Machine-learning estimates, not calculations

anatase TiO2 (I41/amd), interstitial Fe atom directly beside one Si atom in place of a host Ti atom; ML-estimated HSE06 (remark: shallow levels aren't counted); location of ε(+4/+3) above the valence band edge 0.53 eV
monoclinic HfO2 (P21/c), one Mo atom in place of a host Hf atom in the first coordination shell of one La atom in place of a host Hf atom; ML-HSE06 (remark: shallow levels aren't counted); transition level above valence band (0/-1) 3.49 eV
HfZrO4 (Pc), N occupying one O site adjacent to substitutional Na on the Hf site, an ordered alloy; ML-HSE06 (remark: shallow levels aren't counted); energy of the -1/-2 transition above the valence band top 2.53 eV
α-quartz SiO2 (P3221), B substituting for Si adjacent to Na substituting for Si; ML-estimated HSE06 (remark: shallow levels aren't counted); transition level for -3/-4 relative to the VBM 5.38 eV
Si2N2O (Cmc21), interstitial K beside In in place of one Si atom; ML-estimated HSE06 (remark: shallow levels aren't counted); position of the 0/-2 level above the VBM 5.83 eV
β-Ga2O3, B on Ga's site next to Zn on Ga's site; surrogate HSE06 (remark: shallow levels aren't counted); +1/0 ionization level above the VBM 0.77 eV
diamond, nitrogen substituting for carbon next to an extra, interstitial copper atom; ML-predicted HSE06 (remark: shallow levels aren't counted); transition level above valence band (+1/0) 1.8 eV
β-Si3N4, nearest-neighbor pair of Ti on the Si site and a Mn_Si substitution; estimated HSE06 (remark: shallow levels aren't counted); transition level above valence band (-1/-2) 3.26 eV
monoclinic ZrO2, Re on the Zr sublattice paired with Se at a site normally held by O at nearest-neighbour distance; ML-estimated HSE06 (remark: shallow levels aren't counted); transition level above valence band (+5/+3) 0.99 eV
wurtzite AlN, complex of Si on the Al site and a Te atom occupying a N site; ML-predicted HSE06 (remark: shallow levels aren't counted); ε(+2/+1) − E_V 4.25 eV
zinc-blende GaAs, one Ga atom in place of a host As atom directly beside Nb on the Ga sublattice; ML-predicted HSE06 (remark: shallow levels aren't counted); energy of the 0/-1 transition above the valence band top 1.1 eV
wurtzite ZnO (P63mc), chlorine substituting for oxygen next to silicon replacing an oxygen atom; surrogate HSE06 (remark: shallow levels aren't counted); +3/+1 ionization level above the VBM 0.55 eV
zinc-blende AlAs, Re on the Al site next to an Al vacancy; ML-predicted HSE06 (remark: shallow levels aren't counted); transition level for +1/0 relative to the VBM 0.47 eV
cubic BAs (F-43m), Cu occupying one B site and Be at a site normally held by B side by side; ML-HSE06 (remark: shallow levels aren't counted); thermodynamic charge transition level (-2/-3) from the valence band 1.72 eV
4H-silicon carbide, complex formed by an Au substitutional on C and a vanadium interstitial defect; ML-estimated HSE (remark: shallow levels aren't counted); double donor level (+2/+1) above E<sub>v</sub> 1 eV
alpha-GaN, carbon atom occupying a gallium site paired with substitutional tellurium on the nitrogen sublattice; surrogate HSE06 (remark: shallow levels aren't counted); ε(+1/0) above the valence band maximum 3.07 eV
bixbyite In2O3, Al_In-Li_In pair; ML-predicted HSE06 (remark: shallow levels aren't counted); transition level above valence band (+2/+1) 0.39 eV
rutile SnO2, substitutional F on the O site adjacent to one Sr atom in place of a host Sn atom; estimated HSE06 (remark: shallow levels aren't counted); thermodynamic charge transition level (0/-1) from the valence band 0.93 eV
silicon, Ag_Si-Li_i pair; ML-estimated HSE06 (remark: shallow levels aren't counted); thermodynamic charge transition level (0/-1) from the valence band 0.77 eV
tetragonal SrTiO3, first-neighbour pair formed by Fe at a site normally held by Ti and one La atom in place of a host Ti atom; ML-HSE06 (remark: shallow levels aren't counted); transition level above valence band (0/-1) 0.91 eV
fluorite CeO2, As on O's site next to interstitial Cu; ML-predicted HSE06 (remark: shallow levels aren't counted); +6/+4 level, VBM-referenced 1.42 eV
InGaZnO4 (P2/m), substitutional tin on the indium sublattice beside cadmium replacing a gallium atom, an ordered alloy; ML-predicted HSE06 (remark: shallow levels aren't counted); ε(+1/0) above the valence band maximum 0.34 eV
ZB InP, vacancy left by a missing In atom immediately neighbouring substitutional Ge on the In site; estimated HSE06 (remark: shallow levels aren't counted); thermodynamic -1/-2 level above the valence band 0.75 eV
α-Al2O3, nearest-neighbour configuration of Ti at a site normally held by Al and Li on the Al sublattice; surrogate HSE06 (remark: shallow levels aren't counted); location of ε(-1/-2) above the valence band edge 5.17 eV
rhombohedral LaAlO3 (R-3c), F on the O site paired with Y in place of one La atom; estimated HSE06 (remark: shallow levels aren't counted); location of ε(+2/+1) above the valence band edge 0 eV
C-type Sc2O3, Ti substituting for Sc in the first coordination shell of Mg on the Sc sublattice; ML-predicted HSE06 (remark: shallow levels aren't counted); ε(-1/-2) referenced to the valence band edge 5.21 eV
bulk 2H-WSe2, nearest-neighbor pair of a Ta atom occupying a W site and Ta at a W site; ML-estimated HSE06 (remark: shallow levels aren't counted); energy of the -1/-2 transition above the valence band top 0.4 eV
CaF2 (Fm-3m), substitutional O on the F site and the Ca monovacancy side by side; ML-HSE06 (remark: shallow levels aren't counted); transition level above valence band (-1/-2) 3.81 eV
hexagonal La2O3, complex of an extra, interstitial Be atom and a N_i interstitial; ML-estimated HSE06 (remark: shallow levels aren't counted); transition level above valence band (+5/+4) 1.04 eV
zinc-blende ZnS (F-43m), hafnium at a zinc site next to a fluorine atom at an interstitial site; ML-HSE06 (remark: shallow levels aren't counted); ε(+1/0) above the valence band maximum 2.88 eV
hafnon, HfSiO4, fluorine substituting for oxygen next to silicon replacing a hafnium atom; ML-estimated HSE06 (remark: shallow levels aren't counted); thermodynamic charge transition level (-1/-3) from the valence band 6.19 eV